Compound  Space group  Theory  Resistivity at 300 K [μΩ cm]
cubic molybdenum mononitride  Fm-3m, No. 225  ML-r2SCAN  21
trigonal Co<sub>2</sub>PdSb<sub>6</sub>  P-31m, No. 162  ML-PBEsol+SOC  27
Ta2Co2Si19W18  P-31m  ML-r2SCAN  51
YCuAs2  P4/nmm  ML-PBEsol  19
WCoB  Pnma  ML-r2SCAN  35
AuBi2  Pa-3  ML-r2SCAN  32
cubic Ta<sub>7</sub>Ru  Im-3m, No. 229  ML-r2SCAN  12
orthorhombic Hf<sub>7</sub>TiNb<sub>4</sub>Bi<sub>4</sub>  Cmmm, No. 65  ML-PBEsol  83